Rough figures, taken from calculations and perturbed at random

formula, space group, system, functional, remark, result
Sc2O3, -, "+4 state of Ge_i, bixbyite", approximate HSE06, -, migration barrier (in all three dimensions) 1.52 eV
Ru, P63/mmc, "vacancy-mediated tin diffusion, hcp, on Ru's site, paired with a vacancy of Ru", approximate r2SCAN, -, diffusion barrier (at least along [1 0 0]) 2.77 eV
GaP, -, "P-site As with an adjacent P vacancy carrying total charge +1, zinc-blende", approximate HSE06, -, hopping barrier for long-range diffusion (in all three dimensions) 2.71 eV
ZrSiO4, I41/amd, "Zn migration by the interstitial mechanism, zircon-type, charge +2", approximate r2SCAN, -, hopping barrier for long-range diffusion (along [0 0 1]) 0.09 eV
BN, P63/mmc, "+3 state of F_N bound to a nearest-neighbour N vacancy, hexagonal", approximate r2SCAN, "r2SCAN's barrier changed by -0.39 eV from the smaller supercell to the larger, so it may not be converged in the cell's size; The guest and the vacancy have formal charges of one sign, so they may repel, and be kept together only by the definition; At the highest saddle the closed shell isn't the lowest electronic state", energy barrier for diffusion (excluding formation) (in all three dimensions) 4.32 eV
rock-salt TaC, -, H interstitial, approximate r2SCAN, -, hopping barrier for long-range diffusion (in all three dimensions) 0.65 eV
SrTiO3, -, "Cr_int, q = +2, tetragonal, unpaired electrons: 4", approximate r2SCAN, "The search reached its limit of time before it had tried every likely hop, so a lower path is likelier than usual; The lowest form's or the saddle's largest moves, in the smaller cell and then in HSE06, add up to over 0.8 Å, so HSE06's value is less sure", rate-limiting migration barrier (in all three dimensions) 1.36 eV
SiO2, P3221, "C hopping via vacancies, α-quartz, on O's site, paired with a vacancy of O, charge 0, unpaired electrons: 2", approximate HSE06, The r2SCAN search in the smaller supercell gave a path whose top lies 0.2 eV above this path's highest saddle in that same cell, energy barrier for diffusion (excluding formation) (in all three dimensions) 5.05 eV
MoS2, -, "He_int in the 0 charge state, bulk 2H", approximate r2SCAN, -, energy barrier for diffusion (excluding formation) (within the (0 0 1) plane) 1.04 eV
bcc Ta, -, substitutional Al on the Ta sublattice diffusing with a Ta vacancy, approximate r2SCAN, -, hopping barrier for long-range diffusion (in all three dimensions) 0.43 eV
YF3, Pnma, "Sb_i, q = +3, orthorhombic", approximate HSE06, -, activation energy for migration (along [0 1 0]) 1.25 eV
SiC, P63mc, "vacancy-mediated Al diffusion, 4H, on Si's site, paired with a vacancy of Si, charge -1, unpaired electrons: 2", approximate r2SCAN, -, energy barrier for diffusion (excluding formation) (within the (0 0 1) plane) 4.45 eV
AlAs, F-43m, "migration of interstitial N, zinc-blende, charge 0, unpaired electrons: 1", approximate HSE06, -, kinetic barrier to long-range diffusion (in all three dimensions) 1.79 eV
Al2O3, -, "interstitial S atoms in charge state -2, corundum", approximate r2SCAN, -, migration enthalpy (in all three dimensions) 2.65 eV
C, Fd-3m, "interstitial F diffusion, diamond-cubic, charge +1", approximate r2SCAN, "The program warned of excitonic_instability at the lowest form or on the highest hop, so an electronic state may not be the lowest; At the highest saddle the closed shell isn't the lowest electronic state; If the spin changes on the way, to 2 unpaired electrons, the barrier in HSE06 could be as low as 4.49 eV", migration energy (in all three dimensions) 4.38 eV
HfO2, P21/c, "interstitial bromine diffusion, monoclinic, charge -1", approximate r2SCAN, The r2SCAN search in 240 sites also met a path whose top is at only about 1.2 eV, diffusion barrier (within the (1 0 0) plane) 1.36 eV
TiO2, -, "diffusing Mo interstitials in charge state +6, anatase", approximate r2SCAN, -, long-range migration barrier (in all three dimensions) 2.31 eV
Y2O3, Ia-3, "vacancy-assisted B on Y sites (with V_Y), q = -3, bixbyite", approximate HSE06, -, activation energy for migration (in all three dimensions) 2.44 eV
InGaAs2, -, "Pt_i, q = 0, ordered zinc-blende", approximate HSE06, -, kinetic barrier to long-range diffusion (in all three dimensions) 0.69 eV
"crystalline InGaZnO4, with Ga and Zn ordered in rows", -, +1 state of Li_i, approximate HSE06, -, migration barrier (along [0 1 0]) 0.03 eV
Ge, Fd-3m, "-1 state of vacancy-assisted Sn on Ge sites (with V_Ge), diamond-cubic, unpaired electrons: 1", approximate r2SCAN, "At the lowest form or the saddle a carrier is only weakly bound, and spreads over much of the supercell; The program warned of excitonic_instability at the lowest form or on the highest hop, so an electronic state may not be the lowest", migration energy (in all three dimensions) 1.11 eV
litharge-type SnO, -, N on interstitial sites [-1], approximate r2SCAN, "In r2SCAN a form with the displaced host atom further from the guest, or the host further rearranged, lies up to 0.5 eV below the lowest compact form", migration energy (within the (0 0 1) plane) 1.18 eV
BAs, F-43m, "Pd atom at an interstitial site with charge 0, zinc-blende", approximate HSE06, -, activation energy for migration (in all three dimensions) 0.83 eV
zinc-blende GaSb, -, "vacancy-assisted Be on Ga sites (with V_Ga), q = -4", approximate r2SCAN, "The guest and the vacancy have formal charges of one sign, so they may repel, and be kept together only by the definition", migration energy (in all three dimensions) 1.62 eV
Co, -, "Sn(Co) diffusing via V(Co), hcp", approximate r2SCAN, -, migration barrier (in all three dimensions) 1.15 eV
CoSi2, -, "interstitially diffusing He, fluorite-type", approximate r2SCAN, -, diffusion barrier (in all three dimensions) 3.27 eV
ZnO, P63mc, "+2 state of the Mg interstitial, wurtzite", approximate r2SCAN, -, migration energy (within the (0 0 1) plane) 0.78 eV
LaAlO3, -, "Fe in interstitial configuration with charge 0, rhombohedral", approximate r2SCAN, "At the highest saddle the closed shell isn't the lowest electronic state; If the spin changes on the way, to 2 unpaired electrons, the barrier in r2SCAN could be as low as 1.96 eV; If the spin changes on the way, to 2 unpaired electrons, the barrier in HSE06 could be as low as 1.80 eV", migration enthalpy (in all three dimensions) 2.45 eV
HfZrO4, -, "interstitial As [-1], ordered ferroelectric", approximate r2SCAN, -, energy barrier for diffusion (excluding formation) (along [0 0 1]) 0.45 eV
TiSi2, Fddd, "B atom at an interstitial site, C54", approximate r2SCAN, -, migration barrier (along [1 1 0]) 1.69 eV
SnO2, P42/mnm, "lithium migration by the interstitial mechanism, rutile, charge +1", approximate r2SCAN, -, migration energy (along [0 0 1]) 0.18 eV
β-Ga2O3, -, interstitially diffusing Si with charge +4, approximate r2SCAN, "In r2SCAN a form with the displaced host atom further from the guest, or the host further rearranged, lies up to 0.2 eV below the lowest compact form", activation energy for migration (along [0 0 1]) 1.31 eV